Output of a DFT surrogate for possibly hypothetical materials (not first-principles results).

compound; symmetry; method; valence spin splitting [meV]
thallium aluminum chloride Tl3AlCl6; Cmc2_1; ML-r2SCAN with spin–orbit coupling; 1.80